Estimated by a model fitted to DFT

monoclinic ZrO2 (P21/c), vacancy-assisted diffusion of substitutional S on O sites, -2 charge state
functional: ML-estimated HSE
migration barrier: 3.17 eV

anatase TiO2 (I41/amd), vacancy-assisted diffusion of substitutional Lu on Ti sites, -5 charge state
functional: estimated HSE
migration barrier: 2.43 eV

ZnS (F-43m), Ti migration by the interstitial mechanism, zinc-blende, charge +2
functional: ML-HSE
migration barrier: 1.24 eV

WS2 (P63/mmc), As migration by the interstitial mechanism, bulk 2H, charge +3
functional: estimated r²SCAN
migration barrier: 1.57 eV

YF3 (Pnma), S migration by the interstitial mechanism, orthorhombic, charge 0
functional: estimated r²SCAN
migration barrier: 0.67 eV

Si (Fd-3m), Pd migration by the interstitial mechanism, diamond-cubic, charge +1
functional: ML-estimated r²SCAN
migration barrier: 0.29 eV

GeO2 (P42/mnm), Mn migration by the interstitial mechanism, rutile, charge +2
functional: ML-predicted r²SCAN
migration barrier: 0.44 eV

zircon-type ZrSiO4 (I41/amd), interstitial As (As_{i}) diffusion, -1 charge state
functional: estimated HSE
migration barrier: 0.68 eV